Output of a DFT surrogate for real and hypothetical materials (not simulated directly):

Q: What does ML-DFT-r2SCAN give for CaH2P2O7 (space group C2/c)?
A: The electron polaron binding energy is 199 meV.

Task: estimate the ML-DFT-r2SCAN result for Fe4CaO7 (space group Pmn21).
Answer: electron polaron binding energy 216 meV

Q: What does ML-DFT-r2SCAN give for PtNi3Mg7RaO13 (space group Amm2)?
A: The electron polaron binding energy is 211 meV.

Q: What does ML-DFT-r2SCAN give for Bi2GaO4F (space group P4/mmm)?
A: The electron polaron binding energy is 87 meV.

Task: estimate the ML-DFT-r2SCAN result for Mg2Ge2AsP3 (space group C2).
Answer: electron polaron binding energy 10 meV

Q: What does ML-DFT-r2SCAN give for Ba2SrO3 (space group P-3m1)?
A: The electron polaron binding energy is 157 meV.

Task: estimate the ML-DFT-r2SCAN result for W8CuY5O32 (space group P3121).
Answer: electron polaron binding energy 234 meV

Q: What does ML-DFT-r2SCAN give for MgGe2O5 (space group Pbam)?
A: The electron polaron binding energy is 118 meV.